Estimates, from a fitted model

ML-estimated forbidden gap [electronvolts]:
Cmc21 Ca2PrGaTe5 | 1.12
KCa0.95Al2Cu0.05F9 | 7.01
Cd1 O3 P1 | 4.66
Na2KAs | 1.02
Zn2AsI | 2.32
S5 Ta2 | 0.81
GdMn<sub>0.06</sub>P<sub>3</sub>H<sub>5</sub>N<sub>0.94</sub>O<sub>10</sub> | 5.44
Cs1 Er7 S11 | 2.09
Al<sub>0.85</sub>Ga<sub>0.15</sub>As<sub>0.9</sub>Sb<sub>0.1</sub> | 1.90
C1 Cs1 I3 | 2.24
C2/m HgRuBr6 | 1.55
Cd<sub>0.8</sub>Ca<sub>0.2</sub>S | 2.71
La2GeO4(CO3) | 5.55
Br1 Hg3 Sb1 Se4 | 2.02
Al1 Ga1 Li2 S4 | 4.23
LiCdBi | 0.06